Learned estimates of DFT results for known or invented materials:

We ran ML-r²SCAN+rVV10 on VAg3Te4 in P-43m (calculated at 300 K) and found that its κ_lat without phonon-isotope scattering is 1.63 W/mK.
We ran ML-r²SCAN on AlCo2Zr2Ge (111) in P-4m2 and found that its work function is 3.93 eV.
When ZnCd2Y5 in I4/mcm is calculated with ML-r²SCAN, the ω_p is 1.97 eV.
We ran ML-HSE06+SOC on AlAs/In0.625Al0.125Ga0.25As0.25P0.75 on AlP0.75Sb0.25(001) (remark: this method failed a lab check) and found that its CBM of the second layer relative to the first layer is -0.08 eV.
When SnAg4Ni5Ga4Ba in Cm is calculated with ML-HSE06, the predicted electronic band gap is 0.00 eV.
We ran ML-r²SCAN on Rh2Sn deposited on Ga2AsSb(001) and found that its interfacial energy γ is 0.33 J m-2.
We ran ML-r²SCAN+rVV10 on SrCs4Cl6 in R-3c and found that its K_0 is 16.4 GPa.
When Co9Mn5Ho4 (10-14) in R-3m is calculated with ML-r²SCAN, the work function is 3.37 eV.
When KCrOsO6 in P312 is calculated with ML-HSE06, the predicted electronic band gap is 1.46 eV.
When P63/mmc Ta2GaC(0001) on Pm-3m SrTiO3(100) is calculated with ML-r²SCAN+rVV10 with HSE06 band edges (remark: this method failed a lab check), the Schottky barrier height for electrons is 0.18 eV.
We ran ML-r²SCAN on PtCoMnTi in Pmmm and found that its ω_p is 4.33 eV.
We ran ML-r²SCAN+rVV10 on Bi(0001) on Na2O(111) (antifluorite structure) (remark: this method failed a lab check) and found that its separation work is 0.30 J m-2.